Machine-learning estimates, not calculations

- monoclinic HfO2 (space group P21/c), nearest-neighbor pair of a Hf vacancy and In substituting for Hf: ML-estimated HSE06 complex binding energy, In_Hf(-1) + v_Hf(0) → In_Hf–v_Hf(-1) 0.23 eV
- alpha-quartz SiO2, Sb_Si-V_Si pair: ML-estimated HSE06 binding energy (positive if they attract) (Sb_Si(-1) + v_Si(-4) → Sb_Si–v_Si(-5)) -0.43 eV
- fluorite CaF2, Al on Ca's site next to Y on Ca's site: ML-estimated HSE06 association energy for Al_Ca(-1) + Y_Ca(+1) → Al_Ca–Y_Ca(0) 0.9 eV
- Hf0.5Zr0.5O2 in hafnia's polar orthorhombic form, with Hf and Zr in alternate (001) planes, substitutional calcium on the hafnium sublattice paired with strontium in place of one hafnium atom: ML-estimated HSE06 binding energy (positive if they attract) (Ca_Hf(-2) + Sr_Hf(0) → Ca_Hf–Sr_Hf(-2)) 0.49 eV
- C (space group Fd-3m), nearest-neighbour pair of one Sn atom in place of a host C atom and the W-on-C substitution: surrogate HSE06 complex binding energy, Sn_C(0) + W_C(-1) → Sn_C–W_C(-1) 0.66 eV
- α-Al2O3, B_Al-S_O complex: ML-HSE06 binding energy (positive if they attract) (Fermi level at mid-gap) 1.29 eV
- 2H-WSe2, complex of Ta replacing a W atom and a F atom at an interstitial site: surrogate HSE06 complex binding energy, Ta_W(-1) + F_i(-1) → Ta_W–F_i(-2) -0.32 eV
- hexagonal GaN, Li_Ga-Se_N complex: ML-estimated HSE06 binding energy with the Fermi level at the valence band's top 1.28 eV